| compound | symmetry | theory | remark | result |
|---|---|---|---|---|
| Gd3InCu2O8 | C2/c | ML-r2SCAN+U | - | enthalpy of formation -2.57 eV per atom |
| amorphous SiO2/HfO2 with an oxide layer of 75% Tc and 25% W | - | ML-r2SCAN meta-GGA | a learned potential made the glass; this method failed a lab check; the HfO2 is largely crystalline | change in threshold voltage -0.196 V |
| 1L-GaTe supported on As(01-12) | - | ML-r2SCAN+rVV10 | - | ideal work of separation (unrelaxed) 0.28 J m-2 |
| N-terminated diamond(001) covered by YC₂ | - | ML-r2SCAN with HSE06 band edges | this method failed a lab check | electron Schottky barrier 3.35 eV |